Machine-learning estimates, not calculations

Pnma Pt3Ge2(001) on P63mc ZnS(10-10) [4H polytype] by surrogate r2SCAN+rVV10 (remark: this method failed a lab check: work of separation) → work of separation W_sep 0.9 J/m^2
Al(001) on top of Ti-terminated Ti5Si3(10−11) by surrogate r2SCAN+rVV10 (remark: this method has passed no lab check, and failed one on pairs that react) → work of separation W_sep 3 J/m^2